However they are worded, all statements below give machine-learned estimates of the named method's results, not calculations or measurements. Some random noise has been added.

The ML-predicted r2SCAN number for the best-site segregation energy (interface minus semiconductor interior) of Sb occupying one Si site at the amorphous Y0.6B0.4O1.5/Si(001) interface (remark: an idealized interface; a learned potential made the glass) is about -0.2 eV.
This section concerns an interface between Ru (hcp) and Si(110) containing Cr at an interstitial site (remark: an idealized interface), whose segregation energy (dopant energy at the best interface site minus that inside the semiconductor) in ML-predicted r2SCAN is about -2.35 eV.
The short answer is that the ML-predicted r2SCAN interfacial dopant segregation energy for interstitial Cu where Ni2Si meets Ge(001) (remark: an idealized interface) is about -2.3 eV.
We consider the Ta2AlC/Si(111) interface with an extra O atom between lattice sites (remark: an idealized interface), for which the ML-predicted r2SCAN segregation energy is -0.2 eV.
The table lists the ML-predicted r2SCAN best-site segregation energy (interface minus semiconductor interior) for vanadium at an interstitial site sitting between the LaSi2 (ThSi2 type) film and the SiGe(001) surface (remark: an idealized interface) as -1.3 eV.
